# Predictions of a model fitted to DFT for materials that may not exist (not simulated directly)

We ran ML-r2SCAN with HSE06 band edges on a substitutional magnesium impurity at the scandium site (Mg_{Sc}) in Sc₂O₃ (No. 206) (remark: further charges may be stable) and found that its E(-/0) - E_VBM is 0.96 eV.